Estimates for ideal, clean interfaces

1. Pnma CaTiO3(100) on Fdd2 Au2O3(010): ML-predicted r2SCAN+rVV10 interfacial work of separation 2.2 J/m²
2. Cu (100) grown on NbP (103): ML-predicted r2SCAN+rVV10 interfacial work of separation 2.9 J/m²
3. LaMg (110) grown on YScO3 (100): ML-predicted r2SCAN+rVV10 (remark: this method failed a lab check: work of separation) interfacial work of separation 1.9 J/m²
4. CuAl (11-2) grown on InAs (110): ML-predicted r2SCAN+rVV10 (remark: this method failed a lab check: work of separation) interfacial work of separation 1.4 J/m²
5. RbCl (100) grown on CsF (100): ML-predicted r2SCAN+rVV10 interfacial work of separation 0.2 J/m²
6. YPt2 (111) grown on VRh3 (100): ML-predicted r2SCAN+rVV10 interfacial work of separation 4.4 J/m²
7. Fm-3m LiBr(100) on F-43m ZnTe(110): ML-predicted r2SCAN+rVV10 interfacial work of separation 0.2 J/m²
8. SrHg (110) grown on Pt3Si (110): ML-predicted r2SCAN+rVV10 interfacial work of separation 2.6 J/m²
9. TiGa3 (001) grown on ScGe2 (001): ML-predicted r2SCAN+rVV10 interfacial work of separation 2.7 J/m²
10. Cu (001) on Si3N4 (10−10) (α-silicon nitride structure): ML-predicted r2SCAN+rVV10 (remark: this method failed its lab check) interfacial work of separation 2.3 J/m²
11. ZrSi2 (010) grown on GeSe (100): ML-predicted r2SCAN+rVV10 (remark: this method failed a lab check: work of separation) interfacial work of separation 1.9 J/m²
12. PdGa (100) grown on Ca4Bi2O (001): ML-predicted r2SCAN+rVV10 (remark: this method failed a lab check: work of separation) interfacial work of separation 1.5 J/m²
13. Sb (0001) grown on Cs2HgO2 (101): ML-predicted r2SCAN+rVV10 (remark: this method failed a lab check: work of separation) interfacial work of separation 0.2 J/m²
14. PdTe (0001) grown on KErS2 (0001): ML-predicted r2SCAN+rVV10 (remark: this method failed a lab check: work of separation) interfacial work of separation 0.5 J/m²
15. Ir3Si (101) grown on V5Si3 (110): ML-predicted r2SCAN+rVV10 interfacial work of separation 5.4 J/m²
16. Al (111) on AlF3 (10−10) (rhombohedral trifluoride type): ML-predicted r2SCAN+rVV10 (remark: this method failed a lab check: a work of adhesion's change between two substrates) interfacial work of separation 0.3 J/m²
17. Hf (0001) on MoSi-terminated Mo3Si (001) (A15 type): ML-predicted r2SCAN+rVV10 (remark: this method has passed no lab check, and failed one on pairs that react) interfacial work of separation 4.2 J/m²
18. P4/nmm HfSiS(001) on I4/mcm Mo2B(101): ML-predicted r2SCAN+rVV10 interfacial work of separation 2.3 J/m²
19. TbHg (111) grown on K3As (0001): ML-predicted r2SCAN+rVV10 (remark: this method failed a lab check: work of separation) interfacial work of separation 1 J/m²
20. NaLuS2 (10-14) grown on LaInO3 (100): ML-predicted r2SCAN+rVV10 interfacial work of separation 1.1 J/m²
21. Zr5Si3 (10-10) grown on LaCrO3 (100): ML-predicted r2SCAN+rVV10 (remark: this method failed a lab check: work of separation) interfacial work of separation 3.4 J/m²
22. Si (100) grown on HgI2 (001): ML-predicted r2SCAN+rVV10 interfacial work of separation 1.1 J/m²
23. LaCuOS (001) grown on Si (111): ML-predicted r2SCAN+rVV10 interfacial work of separation 2 J/m²
24. Pm-3m CsPbCl3(110) on Fm-3m Rb2S(110): ML-predicted r2SCAN+rVV10 interfacial work of separation 0.7 J/m²